CoTiO3 (R-3)
functional: ML-r2SCAN+U
remark: without LO-TO splitting
top zone-centre optical mode: 690 cm⁻¹

CaCoF4 (I41/a)
functional: ML-r2SCAN+U
remark: without LO-TO splitting
top zone-centre optical mode: 460 cm⁻¹

IO6RbTi (P312, #149)
functional: ML-r2SCAN+U
remark: without LO-TO splitting
top zone-centre optical mode: 719 cm⁻¹

Br3K2Tl (Immm, #71)
functional: ML-r2SCAN+rVV10
remark: without LO-TO splitting
top zone-centre optical mode: 131 cm⁻¹

PtS4Sn (C2/m, #12)
functional: ML-r2SCAN+rVV10
remark: without LO-TO splitting
top zone-centre optical mode: 348 cm⁻¹

Y8Sb (I4/mmm)
functional: ML-r2SCAN
remark: without LO-TO splitting
top zone-centre optical mode: 157 cm⁻¹

OS2Sm2 (P21/c, #14)
functional: ML-r2SCAN
remark: without LO-TO splitting
top zone-centre optical mode: 496 cm⁻¹

BiGaIn2S6 (P21/m, #11)
functional: ML-r2SCAN+rVV10
remark: without LO-TO splitting
top zone-centre optical mode: 388 cm⁻¹